Rough figures, taken from calculations and perturbed at random

formula; space group; system; functional; -1/-2 thermodynamic level (from VBM) [eV]
monoclinic HfO2; P21/c; substitutional Sc on the Hf sublattice next to Ta replacing a Hf atom; approximate HSE06; 5.87